Machine-learning estimates, not calculations

surrogate r2SCAN+rVV10 run on orthorhombic BaSiN2(010) covered by orthorhombic MgNb2O6(100) finished: ideal work of separation (W_sep) = 1.31 J/m2
surrogate r2SCAN+rVV10 run on P63/mmc Ti2GaN(0001) on R-3m Sr3P2O8(0001) (remark: this method failed a lab check: work of separation) finished: ideal work of separation (W_sep) = 0.46 J/m2
surrogate r2SCAN+rVV10 run on Cmcm CrB(010) on P-3m1 Ge2Sb2Te5(0001) (remark: this method failed a lab check: work of separation) finished: ideal work of separation (W_sep) = 2.01 J/m2
surrogate r2SCAN+rVV10 run on cubic Ir(100) covered by hexagonal YB2(11-20) finished: ideal work of separation (W_sep) = 4.66 J/m2
surrogate r2SCAN+rVV10 run on Pm-3m SrMg(110) on Pmn21 Te2SO7(010) (remark: this method failed a lab check: work of separation) finished: ideal work of separation (W_sep) = 1.27 J/m2
surrogate r2SCAN+rVV10 run on rhombohedral LiPb(10-11) covered by cubic V3Sn(100) finished: ideal work of separation (W_sep) = 2.14 J/m2
surrogate r2SCAN+rVV10 run on Pm-3m HoTl(110) on Pnma HfSi(001) finished: ideal work of separation (W_sep) = 2.26 J/m2
surrogate r2SCAN+rVV10 run on rhombohedral Fe2O3(0001) covered by rhombohedral TeO3(0001) finished: ideal work of separation (W_sep) = 2.18 J/m2
surrogate r2SCAN+rVV10 run on Pnnm Pd2B(010) on I41md NbP(103) finished: ideal work of separation (W_sep) = 2.32 J/m2
surrogate r2SCAN+rVV10 run on orthorhombic GdGaO3(110) covered by tetragonal Hf2Ge(112) (remark: this method failed a lab check: work of separation) finished: ideal work of separation (W_sep) = 2.71 J/m2
surrogate r2SCAN+rVV10 run on Pnnm Zr2Se(010) on Pmn21 Cu2MgSiS4(010) (remark: this method failed a lab check: work of separation) finished: ideal work of separation (W_sep) = 1.61 J/m2
surrogate r2SCAN+rVV10 run on monoclinic GdNbO4(110) covered by cubic GaN(100) finished: ideal work of separation (W_sep) = 1.84 J/m2